Rough figures, taken from calculations and perturbed at random

{"formula": "3C-SiC", "case": "V_Si vacancy beside an Al_Si substitution", "xc": "approximate HSE06", "remark": "Al_Si–v_Si(0) can rearrange into a lower defect; Al_Si–v_Si can rearrange into a lower defect; Al_Si(0) may not be converged; v_Si can rearrange into a lower defect", "energy released by the reaction Al_Si(0) + v_Si(0) → Al_Si–v_Si(0) [eV]": 0.17}